Estimates, from a fitted model

# ML-estimated volume per atom [Å³]; ML-estimated formation enthalpy [eV/atom]
UCu₂Ho₂ [I4/mmm, #139] = 22.8, -0.16
Nd₄Np₆O₁₉ = 13.97, -3.7
Pb₂O₇U₂ = 15.87, -2.7
UKP₂H₂NO₈ = 13.36, -2.3
Sr₄La₂USbC₁₂ = 17.76, -0.31